| crystal | space group | system | method | remark | result |
|---|---|---|---|---|---|
| AlAcN(20-25) slab | R-3m | - | ML-r²SCAN+rVV10 | - | work function 2.84 eV |
| LiCa3P2H | Pnma | - | ML-r2SCAN | - | εs 16.3 |
| Al2H42C17N4(11-1) slab | P-1 | - | ML-r²SCAN+rVV10 | - | ionization potential 4.47 eV |
| SnSe2O5 | Pbcn | interstitial Sn (Sn_i) | ML-r²SCAN with HSE06 band edges | further charges may be stable | trap level Et − Ev (+/0) 2.04 eV |
| AlGaRbCsSe4 | C2 | Ba at the Cs position (Ba_Cs), in the growth regime where the defect forms most readily | ML-r²SCAN with HSE06 band edges | further charges may be stable | energy of defect formation with the Fermi level at the gap centre 0.50 eV |
| Lu23Pb12SbO48 | Cm | - | ML-HSE06 | - | estimated bandgap energy 2.27 eV |
| PtSn/c-BN(110) Schottky junction | - | - | ML-r²SCAN with HSE06 band edges | this method failed a lab check | Schottky barrier height for electrons 2.49 eV |
| NaSeCN | P2_1/c | - | ML-HSE06 | - | ε∞ 2.95 |
| SnNiLa2O6 | P2_1/c | - | ML-r²SCAN+U | - | electron effective mass m* 2.26 m_0 |
| V3B2/GaAs(110) Schottky junction | - | - | ML-r2SCAN | - | interface energy E_int 1.56 J/m^2 |
| W9Al3BaC9 | Im-3 | neutral Al vacancy (V_Al), at the Al-rich extreme | ML-r2SCAN | - | energy of formation 1.72 eV |
| junction between Zn0.875Cd0.125S0.375Se0.625 and InP (substrate: In0.5625Ga0.4375As(110)) | - | - | ML-HSE06 with spin–orbit coupling | this method failed a lab check | barrier height for holes going from Zn0.875Cd0.125S0.375Se0.625 to InP -0.44 eV |
| PdCoS6 | R-3 | - | ML-r2SCAN | - | intraband plasma frequency 2.62 eV |
| TiPd6Al5 | Immm | (010) surface | ML-r2SCAN | - | surface formation energy 1.40 J/m^2 |
| single-layer MoSi2N4 on an Al(100) electrode | - | - | ML-r²SCAN+rVV10 with HSE06 band edges | this method failed a lab check | Schottky barrier height for electrons 0.65 eV |
| Bi2Sr2O2Se3 | C2/m | - | ML-r2SCAN | - | estimated bandgap energy 1.52 eV |
| ZrLuBa2HO5 | Pmc2_1 | - | ML-r2SCAN | - | estimated bandgap energy 3.74 eV |
| ZnP2S6 | C2/c | As at the S position (As_S), in the growth regime where the defect forms most readily | ML-r²SCAN with HSE06 band edges | further charges may be stable | energy of defect formation with the Fermi level at the gap centre 1.63 eV |
| CaMnAg | C2/m | - | ML-r2SCAN | - | intraband plasma frequency 3.10 eV |
| TaSi2/Cd2SeTe(110) Schottky junction | - | - | ML-r2SCAN | - | interface energy E_int 1.61 J/m^2 |
| FeP4 (iron tetraphosphide) | P-1 | (111) surface, from the bulk band edges | ML-r2SCAN | - | ionization potential 5.41 eV |
| amorphous Si70Y18Mg12 oxide | - | - | an ML model of a learned potential | - | density 2.84 g/cc |
| amorphous Sb71Al27Y2 oxynitride with 33% N | - | - | ML-r2SCAN | a learned potential made the glass | estimated Eg (with band tails) 2.09 eV |
| Ta2Ba2O7(012) slab | Immm | from the bulk band edges | ML-r2SCAN | - | ionization potential 5.73 eV |